Surrogate-model predictions

the LaBi (100)/Sr2Nb2O7 (010) interface was studied in estimated r²SCAN+rVV10 (remark: this method failed a lab check: work of separation), where its work of separation (WoS) equals 0.64 J/m^2.
Within estimated r²SCAN+rVV10, the Sr3V2O8 (0001)/La4Ti3O12 (0001) interface is found to have a work of separation (WoS) of 1.63 J/m^2.
Within estimated r²SCAN+rVV10, the InTe (111)/α-W (110) interface is found to have a work of separation (WoS) of 2.18 J/m^2.
Within estimated r²SCAN+rVV10, Ni (111) on top of Ca-terminated CaTiO3 (010) (remark: this method failed a lab check: a work of adhesion's change between two substrates) is found to have an interfacial cleavage energy of 1.19 J/m^2.
Within estimated r²SCAN+rVV10, Re (0001) on top of Mg-terminated KMgF3 (001) (remark: this method failed a lab check: a work of adhesion's change between two substrates) is found to have an interfacial cleavage energy of 0.54 J/m^2.
the CaI2 (0001)/KDyS2 (10-14) interface was studied in estimated r²SCAN+rVV10, where its work of separation (WoS) equals 0.21 J/m^2.
Within estimated r²SCAN+rVV10, the SnO (001)/Sc2Si2O7 (110) interface is found to have a work of separation (WoS) of 0.37 J/m^2.
Within estimated r²SCAN+rVV10, Ba(110) on TiSi2(010) (C54 structure) (remark: this method has passed no lab check, and failed one on pairs that react) is found to have an interfacial cleavage energy of 1.99 J/m^2.
Pm-3m SrMg(110) on Pm-3m TmTl(110) was studied in estimated r²SCAN+rVV10, where its work of separation (WoS) equals 1.43 J/m^2.
Ca (111) on top of C49-type TiSi2 (010) was studied in estimated r²SCAN+rVV10 (remark: this method has passed no lab check, and failed one on pairs that react), where its interfacial cleavage energy equals 2.02 J/m^2.
R3c BiFeO3(11-20) on R-3m Ba3V2O8(01-12) was studied in estimated r²SCAN+rVV10, where its work of separation (WoS) equals 1.34 J/m^2.
Within estimated r²SCAN+rVV10, the HfC (100)/cubic SrZrO3 (100) interface (remark: this method failed a lab check: work of separation) is found to have a work of separation (WoS) of 1.51 J/m^2.
Within estimated r²SCAN+rVV10, the YSe (100)/BeO (11-20) interface (remark: this method failed a lab check: work of separation) is found to have a work of separation (WoS) of 0.44 J/m^2.
Within estimated r²SCAN+rVV10, Zn(0001) on Ni2B(112) (CuAl2 structure) (remark: this method has passed no lab check, and failed one on pairs that react) is found to have an interfacial cleavage energy of 3.11 J/m^2.
Within estimated r²SCAN+rVV10, the YCu5 (10-10)/LiPb (10-11) interface is found to have a work of separation (WoS) of 1.79 J/m^2.
Fm-3m Ir(111) on R32 Ni3S2(10-11) was studied in estimated r²SCAN+rVV10, where its work of separation (WoS) equals 2.73 J/m^2.
Within estimated r²SCAN+rVV10, the YGa2 (0001)/YOF (0001) interface (remark: this method failed a lab check: work of separation) is found to have a work of separation (WoS) of 0.83 J/m^2.
the Cd (0001)/PtO2 (100) interface was studied in estimated r²SCAN+rVV10 (remark: this method failed a lab check: work of separation), where its work of separation (WoS) equals 2.42 J/m^2.
the CoSi2 (110)/LaCu2 (0001) interface was studied in estimated r²SCAN+rVV10, where its work of separation (WoS) equals 2.95 J/m^2.
the BaO (100)/FeS2 (100) interface was studied in estimated r²SCAN+rVV10, where its work of separation (WoS) equals 0.61 J/m^2.
Within estimated r²SCAN+rVV10, the LaS (100)/YCuO2 (11-22) interface (remark: this method failed a lab check: work of separation) is found to have a work of separation (WoS) of 1.29 J/m^2.
Within estimated r²SCAN+rVV10, I4/mcm Hf2Si(101) on Cmcm Fe3Al2Si4(010) is found to have a work of separation (WoS) of 3.62 J/m^2.
Within estimated r²SCAN+rVV10, Pm-3m ThTe(110) on Fm-3m Co2FeGa(100) is found to have a work of separation (WoS) of 2.97 J/m^2.
the TiRe (110)/CaZnF4 (001) interface was studied in estimated r²SCAN+rVV10 (remark: this method failed a lab check: work of separation), where its work of separation (WoS) equals 1.49 J/m^2.